Rough figures, taken from calculations and perturbed at random

According to approximate HSE06, Cu substituting for Ga with Be at a site normally held by Ga as its nearest neighbour in zinc-blende GaAs has a stabilization energy of the pair in Be_Ga(-1) + Cu_Ga(-1) → Be_Ga–Cu_Ga(-2) of -0.68 eV. At the approximate HSE06 level, Hf on Ge's site next to a vacancy of Ge in hexagonal GeO2 (remark: the host may rearrange around Hf_Ge–v_Ge(+2); a lower state of Hf_Ge–v_Ge(+2) may be missing; v_Ge can rearrange into a lower defect) shows an energy gain upon Hf_Ge(+1) + v_Ge(0) + h⁺ → Hf_Ge–v_Ge(+2) of 2.47 eV. According to approximate HSE06, Li on Zn's site next to N on O's site in InGaZnO4 in P2/m (an ordered alloy) (remark: Li_Zn–N_O(+4) has rearranged away from the named sites; Li_Zn–N_O(+4) may not be converged; N_O(+4) may not be converged) has a pair binding energy (Li_Zn(0) + N_O(+4) → Li_Zn–N_O(+4)) of 0.88 eV. According to approximate HSE06, a complex of Ga replacing a Zr atom and a F_i interstitial in monoclinic ZrO2 (remark: F_i can rearrange into a lower defect) has a fixed-charge binding energy for Ga_Zr(-1) + F_i(-1) → Ga_Zr–F_i(-2) of 0.65 eV. According to approximate HSE06, a Ti_Hf substitution beside Si replacing a Hf atom in polar orthorhombic HfO2 has a reaction energy gain for Si_Hf(0) + Ti_Hf(0) → Si_Hf–Ti_Hf(0) of 0.25 eV. At the approximate HSE06 level, a single Na atom replacing Sn directly beside a vacancy left by a missing O atom in romarchite (SnO) shows a complex binding energy, Na_Sn(-1) + v_O(+2) → Na_Sn–v_O(+1) of -0.07 eV. According to approximate HSE06, a single Sb atom replacing Ge as a nearest neighbour of the Ga_Ge substitutional defect in diamond-cubic Ge in Fd-3m has a binding energy evaluated at the valence band's top of 0.59 eV. According to approximate HSE06, the O vacancy beside La in place of one Zr atom in zircon, ZrSiO4 has a binding energy (attraction positive) for La_Zr(0) + v_O(+2) → La_Zr–v_O(+2) of 0.66 eV. At the approximate HSE06 level, P in place of one C atom next to a Sn_C substitution in diamond (C) shows a binding energy (positive if they attract) (between neutral defects) of -1.89 eV. At the approximate HSE06 level, a B_Si substitution next to substitutional C on the Si sublattice in 3C-SiC shows a binding energy associated with B_Si(-1) + C_Si(0) → B_Si–C_Si(-1) of 0.37 eV. According to approximate HSE06, the Y_Al substitutional defect next to La substituting for Al in α-Al2O3 has a binding energy (attraction positive) for La_Al(+1) + Y_Al(0) → La_Al–Y_Al(+1) of 0.24 eV. At the approximate HSE06 level, a nearest-neighbor pair of a vacancy on the nitrogen site and cadmium at a gallium site in wurtzite GaN shows a binding energy in the neutral charge state of 4.63 eV. According to approximate HSE06, aluminum on the hafnium site next to aluminum on the zirconium site in Hf0.5Zr0.5O2 in hafnia's polar orthorhombic form, with Hf and Zr in alternate (001) planes (remark: the host may rearrange around Al_Hf–Al_Zr(0)) has a complex binding energy, Al_Hf(0) + Al_Zr(0) → Al_Hf–Al_Zr(0) of 1.07 eV. At the approximate HSE06 level, a nearest-neighbor pair of Be on the B site and an As_B substitution in zinc-blende BAs shows a binding energy for As_B(0) + Be_B(-1) → As_B–Be_B(-1) of 0.24 eV. According to approximate HSE06, antimony in place of one silicon atom paired with a hydrogen interstitial in zinc-blende SiGe (an ordered alloy) (remark: Sb_Si–H_i(0) can rearrange into a lower defect; Sb_Si–H_i can rearrange into a lower defect) has a Fermi-level-dependent binding energy at mid-gap of 0.36 eV. At the approximate HSE06 level, Ge on Si's site next to Sb on Si's site in silicon shows a binding energy (positive if they attract) (Ge_Si(0) + Sb_Si(+1) → Ge_Si–Sb_Si(+1)) of 0.36 eV. According to approximate HSE06, a Hf atom occupying an In site paired with a H interstitial in bixbyite In2O3 has a binding energy with the Fermi level at the host's own trapped hole's level of -0.42 eV. At the approximate HSE06 level, a nearest-neighbor pair of hafnium at a silicon site and boron replacing a silicon atom in β-Si3N4 (remark: some electrons of B_Si–Hf_Si(-2) may be the host's own) shows a binding energy (attraction positive) for B_Si(-1) + Hf_Si(-1) → B_Si–Hf_Si(-2) of -0.54 eV. According to approximate HSE06, a vacancy of O next to interstitial H in rutile SnO2 (remark: the atom fills the vacancy) has a neutral binding energy of 0.65 eV. At the approximate HSE06 level, F on the O sublattice paired with Sn at a site normally held by Ga at nearest-neighbour distance in β-Ga2O3 shows a defect-pair binding energy for F_O(+1) + Sn_Ga(+1) → F_O–Sn_Ga(+2) of -0.66 eV. According to approximate HSE06, the Mg_Zn-N_O complex in wurtzite ZnO in P63mc has a binding energy (positive if they attract) (Fermi level at the conduction band's bottom) of -0.53 eV. According to approximate HSE06, a complex of a single Si atom replacing Al and Sr substituting for La at nearest-neighbour separation in rhombohedral LaAlO3 has a stabilization energy of the pair in Si_Al(+1) + Sr_La(0) → Si_Al–Sr_La(+1) of 0.5 eV. According to approximate HSE06, fluorine in place of one oxygen atom paired with a fluorine atom occupying an oxygen site in cubic Y2O3 has a binding energy (attraction positive) for F_O(-1) + F_O(-1) → F_O–F_O(-2) of 0.03 eV. According to approximate HSE06, the Zr_Si substitutional defect directly beside the F-on-O substitution in α-quartz SiO2 (remark: the host may rearrange around F_O(0)) has a charge-neutral pair binding energy of 0.57 eV.